Learned estimates of DFT results for materials that may not exist (not calculations).

formula, symmetry, case, theory, remark, result
amorphous SiO2/HfO2 with an oxide layer of 75% B and 25% Y, -, -, ML-r²SCAN, a learned potential made the glass; this method failed a lab check; the HfO2 is largely crystalline, shift in threshold voltage -0.229 V
AuBaN16Pt8, #38, -, ML-r²SCAN, -, intraband plasma frequency 2.07 eV
CuO8W2Zn (11-2) surface, #2, from the bulk band edges, ML-HSE, -, ionization potential (IP) 8.56 eV
PS7SbTe, #19, -, ML-r²SCAN, -, effective mass of electrons 1.79 m0